β-AlIn0.5Ga0.5O3/β-Al1.5In0.25Ga0.25O3 on β-Al0.25Ga1.75O3(−201) by an ML model of a dielectric-dependent hybrid + spin-orbit coupling (remark: this method failed a lab check) => electron barrier from the first layer into the second 0.74 eV
amorphous Ge<sub>21</sub>Te<sub>79</sub> by ML-r2SCAN+D3 (remark: a learned potential made the glass) => formation energy 0.08 eV/atom
TaFeIr6Pt2W in Pmm2 by ML-r²SCAN => estimated band gap 0.00 eV
solid solution of nitrogen in molybdenum at a temperature of 650 K by ML-r²SCAN => free energy of segregation to grain boundaries -2.13 eV
Al<sub>x</sub>Ga<sub>1−x</sub>Sb (x = 0.125)/In<sub>x</sub>Ga<sub>1−x</sub>Sb (x = 0.125) interface on a (001) InP substrate by ML-HSE06 + spin-orbit coupling (remark: this method failed a lab check) => hole barrier from the first layer into the second -0.11 eV
Zr<sub>29</sub>N<sub>35</sub> in I4/m, tetragonal by ML-r²SCAN => bulk modulus 223 GPa
CsBa<sub>16</sub>Na<sub>3</sub>Np<sub>3</sub>U<sub>9</sub>O<sub>48</sub> in R3, rhombohedral by ML-r2SCAN+U+rVV10 (remark: without LO-TO splitting) => highest zone-center phonon 741 cm-1
Ag<sub>2</sub>Zn<sub>3</sub>F<sub>8</sub> in C2/m, monoclinic, substitutional aluminum on the zinc site (AlZn) by ML-r2SCAN with HSE06 band edges (remark: further charges may be stable) => transition level above valence band (+1/0) 3.51 eV